Estimates, from a fitted model

For each compound: ML-estimated formation enthalpy [eV per atom]; ML-estimated average volume per atom [Å³]
Cs3Li(CrO4)2: -2.12 19.1
Ba3N2: -0.67 28
NiW2: -0.01 14.1
Ca2HfSi2: -0.61 23
AsBr6Ir: -0.47 30
NiO3Pd: -0.85 10.1
Nb2O12Sr4Te: -2.86 13.3
Li8O6Pd: -1.84 8.6
H4InK: -0.10 17.1
La0.91Y0.09H3: -0.61 11.1
K3AlH6: -0.32 15.4
H5LiMn2: -0.17 8.4
CuNiS2: -0.40 16.1
CrO5Te: -1.52 12.1
I3Te: -0.13 41
Ni3Si5Yb2 (Ibam, orthorhombic): -0.71 15.0
Rb4SbC2BrO7: -1.84 19.5
K(CuS)2: -0.69 19.4
H2Zn: 0.04 11.1
Be2Sn: 0.09 15.3
Cd2Ge3Na4O10: -1.89 14.1
O3Pd2: -0.47 11.3
Ag2P: 0.02 17.6
C4Si3Ti5: -0.71 12.0